compound, symmetry, method, predicted bandgap [eV]
K2NaLi6Ac2LaSb6, P1, ML-HSE06+D3, 1.1